To the reader: each result here is what a machine-learned model estimates the named functional would give, not a calculation or measurement. Some random noise has been added.

For reference, the ML-predicted r2SCAN meta-GGA film-substrate work of separation (including relaxation, with the impurity remaining on the surface where it is more stable) for rock salt-type HfC(110) coated with Li(110), with 10.4 atoms of chlorine per square nanometre at the boundary (remark: not checked against measurements) is 2.3 J/m2.
For gold at an interstitial site at an interface site in the ScIn3 (relaxed from COD 1539387)/Si(001) stack (remark: an idealized interface), ML-predicted r2SCAN meta-GGA gives the minimum segregation energy (interface minus semiconductor interior, at the most favourable site) as -2.9 eV.
Our ML-predicted HSE06 hybrid DFT estimate of the E_b (energy released on pairing) for neutral pair from neutral constituents for Sn-site Ge complexed with Sc in an interstitial position (Ge_{Sn}–Sc_{i}) in rutile stannic oxide (P42/mnm, no. 136) is 1.4 eV.
Next is H_i–Pd_Zn in cubic zinc telluride, where ML-predicted HSE06 hybrid DFT puts the pair binding energy (isolated defects minus complex) for neutral pair from neutral constituents at about 1.62 eV.
The ML-predicted r2SCAN meta-GGA functional places the interface segregation energy (referenced to the dopant inside the semiconductor, negative if the best interface site attracts it) for interstitial tungsten where Yb (fcc) meets Si(001) (remark: an idealized interface) at -0.87 eV.
For the binding energy (positive if they attract) (between neutral defects) of substitutional antimony complexed with an interstitial hydrogen atom (Sb_Ge–H_i) in diamond-cubic germanium (#227), ML-predicted HSE06 hybrid DFT yields 0.4 eV.
What does ML-predicted HSE06 hybrid DFT give for the complex binding energy for neutral pair from neutral constituents (energy released on pairing) of the Cr_i-F_i associate in zincblende SiGe (ordered alloy)? about 1.1 eV.
